1. TlInSe2 (211)/Ca4As2O (001): ML-r²SCAN+rVV10 (remark: this method failed a lab check) interfacial work of separation 0.78 J/m2
2. Sr2PbO4 (Pbam), (041) surface: ML-r²SCAN+rVV10 surface energy σ 1.01 J/m2
3. crystalline VN in contact with amorphous HfO2: ML-r2SCAN (remark: a learned potential made the glass) W_sep (unrelaxed) 1.80 J/m2
4. I-42d CuAlS2(101) on Fm-3m MgO(100): ML-r²SCAN+rVV10 (remark: this method failed a lab check) interfacial work of separation 0.53 J/m2
5. K3Tb3VO8 (C2): ML-PBEsol+U static dielectric constant ε0 16.1
6. LiCuAl2Te4(1 0 2) surface (I-4): ML-r²SCAN+rVV10 surface energy σ 0.51 J/m2
7. CuSc5Se8 (F-43m): ML-r²SCAN+rVV10 electron band mass 0.72 m₀
8. amorphous Al0.55Zr0.24Zn0.21O1.515: ML-r²SCAN+rVV10 (remark: a learned potential made the glass) Young's modulus 133 GPa
9. Pb2TiSe4 (Cmme): ML-r²SCANh (remark: without LO-TO splitting) maximum zone-center phonon frequency (no LO-TO splitting) 324 cm⁻¹
10. Fe3V2O8 (Cmce), Fe migration by the vacancy mechanism, charge: 2, path: the easiest: ML-HSE06 on a learned potential's paths migration barrier 0.93 eV
11. Ca3Ru2O7 (I4/mmm), Ru and Ca on each other's sites, charge: 0: ML-r2SCAN total energy change on exchanging the positions of two nearby atoms 3.63 eV
12. Y2Al24Bi2Pt9 (C2/m): ML-r2SCAN plasma frequency 3.43 eV
13. TaCr2 contact to AlGaN2 (10-10): ML-r²SCAN with HSE06 band edges (remark: this method failed a lab check) n-type barrier height 1.57 eV
14. Ba4Lu6O13 (Iba2): ML-DD-RSH-CAM predicted electronic band gap 5.04 eV
15. CaMgCl4 (I-4m2): ML-r²SCAN+rVV10 hole effective mass mp* 3.00 m₀
16. Ti3Co2Ga3 (P4/mmm): ML-r2SCAN E_form -0.42 eV per atom
17. CaLaGd7Al7Si8(1 1 2) surface (I4mm): ML-r2SCAN WF 3.73 eV
18. CrNi2Ir (P4/mmm): ML-r2SCAN E_form -0.08 eV per atom
19. Pmc21 AlInN2(010) [wurtzite (10-10)] on F-43m SiC(110), fit 3: ML-r²SCAN+rVV10 with HSE06 band edges valence-band offset (film minus the substrate) -0.59 eV
20. In0.375Ga0.625As/In0.4375Al0.4375Ga0.125As heterojunction on a (001) InAs substrate: ML-HSE06 + SOC (remark: this method failed a lab check) valence-band offset (first layer minus the second layer) 0.26 eV
21. CsBaBiTeO6 (P4/nmm): ML-r2SCAN static dielectric constant ε0 30.6
22. Ba4Sn3O10 (I4/mmm), Cl substitutional on O (ClO): ML-r²SCAN with HSE06 band edges (remark: further charges may be stable) (+/0) charge transition level above the VBM 3.10 eV
23. Sr2Th2In2S11 (P2_1): ML-r²SCAN+rVV10 K0 52 GPa
24. amorphous Ge45Se43Te12: ML-r2SCAN (remark: a learned potential made the glass) DC dielectric constant 19.9
25. H33C23N9O9 (Im-3m): ML-r²SCAN+rVV10 electron band mass 6.8 m₀
26. C (P6_3/mmc), dilute N at a substitutional site (NC): ML-r²SCAN+rVV10 heat of solution with respect to the pure elemental solute 1.02 eV
27. K0.5Na0.5NbO3/K0.5Ag0.5SbO3 heterojunction on a (001) K0.5Ag0.5SbO3 substrate: an ML model of a dielectric-dependent hybrid + SOC (remark: this method failed a lab check) conduction-band offset (second layer minus the first layer) -1.53 eV
28. YBiSe3 (P2_1/m), Mg substitutional on Y (MgY), in the growth that favours it most: ML-r²SCAN+rVV10 with HSE06 band edges (remark: further charges may be stable) formation energy ΔEf with the Fermi level at the center of the bandgap 0.24 eV
29. Ru (0001)/TiSi-terminated Mn5Si3-type Ti5Si3 (10−11): ML-r²SCAN+rVV10 (remark: this method failed a lab check) interfacial work of separation 4.56 J/m2
30. HfTiO4(0 0 1) surface (P-1), from the bulk band edges: ML-r2SCAN VBM depth below vacuum 8.04 eV
31. SbI3 (R-3), Mn substitutional on Sb (MnSb): ML-r²SCAN+rVV10 with HSE06 band edges (remark: further charges may be stable) (0/−) charge transition level above the VBM 0.74 eV
32. Ge3Y4 (P-43m): ML-r²SCAN, quasi-harmonic to first order r²SCAN orientation-averaged coefficient of linear thermal expansion at 300 K 11.6 10⁻⁶/K